{"compound": "a-Al0.43P0.39H0.18 (2.176 g/cm3)", "method": "ML-r2SCAN+rVV10", "remark": "a learned potential made the glass", "elastic modulus [GPa]": 77}